Formula	Space group	Functional	Resistivity ρ at 300 K [μΩ cm]
ZnHf₄N₃	P6₃/mmc, No. 194	ML-r2SCAN	57
Ba₃Co₉Pt₂₈W₈	R-3m, No. 166	ML-r2SCAN	69
MgSn₂₁Ge₂	P-4, No. 81	ML-r2SCAN	56
BaSr₃In₂₂Pd₁₂	P6₃/mmc, No. 194	ML-r2SCAN	31.7